Machine-learning estimates, not calculations

When Al on Ga's site next to interstitial Fe in zinc-blende GaAs (F-43m) is calculated with estimated HSE06, the binding energy Eb for Al_Ga× + Feᵢ× ⇌ (Al_Ga-Feᵢ)× (positive = bound) is 0.08 eV. We ran ML-HSE06 on interstitial W diffusion in rhombohedral FOY (R3̄m) (charge state 0) and found that its migration barrier is 1.84 eV. We ran ML-HSE06 on the N_Si–Liᵢ center in Si-I and found that its binding energy Eb for neutral pair from neutral constituents (positive = bound) is 1.45 eV. We ran ML-HSE06 on the Hf_Al–La_Al center in wurtzite AlN (P6₃mc) (remark: shallow levels aren't counted) and found that its E_CBM - E(1-/0) is 0.38 eV. We ran ML-predicted HSE06 on K on Si's site next to Sb on Si's site in zinc-blende SiGe (F-43m) (an ordered alloy) and found that its binding energy Eb for K_Si′′′ + Sb_Si• ⇌ (K_Si-Sb_Si)′′ (positive = bound) is 0.65 eV. When the C_N–Re_Ga center in wurtzite GaN (P6₃mc) is calculated with surrogate HSE06 (remark: shallow levels aren't counted), the E_CBM - E(1-/0) is 0.01 eV. When interstitial Co diffusion in diamond-cubic C (Fd3̄m) (charge state +2) is calculated with ML-estimated HSE06, the migration barrier is 1.1 eV. We ran ML-estimated HSE06 on the Ba_C–Sc_Si center in 4H-CSi and found that its binding energy Eb for neutral pair from neutral constituents (positive = bound) is 2.25 eV. When V_Ge-mediated Cu_Ge diffusion in diamond-cubic Ge (Fd3̄m) (charge state -1) is calculated with ML-estimated HSE06, the migration barrier is 0.95 eV. When the Si_Al–Si_Al center in sapphire (Al₂O₃) is calculated with ML-estimated HSE06 (remark: shallow levels aren't counted), the E(2-/0) - E_VBM is 6.9 eV. When Ba on Zr's site next to Sn on Zr's site in monoclinic ZrO2 (P21/c) is calculated with ML-estimated HSE06, the binding energy Eb for Ba_Zr′′ + Sn_Zr× ⇌ (Ba_Zr-Sn_Zr)′′ (positive = bound) is 0.38 eV. When interstitial Zr diffusion in rutile O₂Ti (P4₂/mnm) (charge state +2) is calculated with ML-predicted HSE06, the migration barrier is 1.72 eV. We ran ML-estimated HSE06 on the W_Hf–V_O center in monoclinic HfO₄Zr (Pc) (an ordered alloy) (remark: shallow levels aren't counted) and found that its E(2+/3+) - E_VBM is 3.12 eV. When V_N-mediated Br_N diffusion in hexagonal BN (P6₃/mmc) (charge state +3) is calculated with ML-r2SCAN, the migration barrier is 5.26 eV. We ran surrogate HSE06 on the N_O–Si_O center in bixbyite In₂O₃ (Ia3̄) and found that its binding energy Eb for Fermi level at the host's own trapped hole's level (positive = bound) is -3.25 eV. When the Nb_Sn–Kᵢ center in cassiterite (O₂Sn) is calculated with estimated HSE06, the binding energy Eb for Nb_Sn• + Kᵢ• ⇌ (Nb_Sn-Kᵢ)•• (positive = bound) is -0.23 eV. When the Ge_Si–Se_O center in low quartz (O₂Si) is calculated with ML-HSE06, the binding energy Eb for Fermi energy at mid-gap (positive = bound) is 0.53 eV. We ran surrogate r2SCAN on interstitial Re diffusion in β-N₄Si₃ (P6₃/m) (charge state +3) and found that its migration barrier is 0.88 eV. We ran ML-estimated HSE06 on the S_O–Si_O center in monoclinic Ga₂O₃ and found that its binding energy Eb for S_O× + Si_O•• ⇌ (S_O-Si_O)•• (positive = bound) is 0.65 eV. We ran ML-r2SCAN on interstitial vanadium diffusion in rutile GeO₂ (P4₂/mnm) (charge state 0) and found that its migration barrier is 0.83 eV. We ran estimated HSE06 on the Ba_In–Mo_In center in zinc-blende InP and found that its binding energy Eb for Fermi energy at mid-gap (positive = bound) is 0.61 eV. When the Hf_Ti–V_Sr center in antiferrodistortive O₃SrTi is calculated with ML-HSE06, the binding energy Eb for Fermi level at the host's own trapped hole's level (positive = bound) is 0.21 eV. We ran estimated HSE06 on As on O's site next to a vacancy of Hf in monoclinic HfO2 (P21/c) and found that its binding energy Eb for As_O•• + V_Hf′ ⇌ (As_O-V_Hf)• (positive = bound) is 7.28 eV. We ran ML-HSE06 on C on W's site next to Sr on W's site in 2H-WS2 (P63/mmc) and found that its binding energy Eb for Fermi energy at the valence band edge (positive = bound) is 1.79 eV.